compound & symmetry & functional & remark & result \\
\hline
MoN contact on InGaP$_2$(001) & - & ML-r²SCAN with HSE06 band edges & this method failed a lab check & n-type SBH 0.80 eV \\
Na$_4$Ce$_3$YS$_8$ & R$\bar{3}$m & ML-r²SCAN+rVV10, without spin-orbit coupling, over all directions & - & electron effective mass m* 1.20 mₑ \\
Nb$_{21.1}$Ti$_{4.7}$Ta$_{3.5}$O$_{70.8}$ glass & - & ML-r²SCAN+rVV10 & a learned potential made the glass & dens. 4.56 g/cm³ \\
monolayer PdSe2 on Cu(110) & - & ML-r²SCAN+rVV10 & - & unrelaxed interfacial cleavage energy 1.90 J/m2 \\
Pd$_2$Pt$_3$Cu$_2$ & C2/m & ML-DFT (r2SCAN) & - & ħω_p 3.92 eV \\
CoAl(110) on LaScO3(001) (orthorhombic perovskite structure) & - & ML-r²SCAN+rVV10 & this method failed a lab check & interface separation energy 1.58 J/m2 \\
Os$_3$Ir/Al$_2$O$_3$ & - & ML-DFT (r2SCAN) & a learned potential made the glass & work of separation with slabs frozen at the interface geometry 1.67 J/m2 \\
Ti$_2$Pd$_3$In & P$\bar{3}$m1 & ML-DFT (r2SCAN) & - & ħω_p 2.46 eV \\